These calculated values have been blurred a little, so none is exact

Q: What does approximate r2SCAN meta-GGA give for S_i migration in monoclinic hafnium oxide (q=-2) (remark: r2SCAN's barrier changed by +0.62 eV from the smaller supercell to the larger, so it may not be converged in the cell's size; The r2SCAN search in 240 sites also met a path whose top is at only about 1.2 eV)?
A: The (1 0 0) in-plane migration barrier is 1.83 eV.

Q: What does approximate HSE06 hybrid DFT give for Sn_i migration in 4H-silicon carbide (q=0) (remark: r2SCAN's barrier changed by +0.55 eV from the smaller supercell to the larger, so it may not be converged in the cell's size)?
A: The (0 0 1) in-plane migration barrier is 2.45 eV.

Q: What does approximate r2SCAN meta-GGA give for Ti migration by the interstitial mechanism in Ga2O3 (C2/m) (β-phase, charge +4)?
A: The migration energy along [0 0 1] is 0.63 eV.

Task: estimate the approximate HSE06 hybrid DFT result for Be_i migration in diamond-cubic silicon (q=+2) (remark: The lowest form's or the saddle's largest moves, in the smaller cell and then in HSE06, add up to over 0.8 Å, so HSE06's value is less sure).
Answer: ΔEm for 3D migration 0.15 eV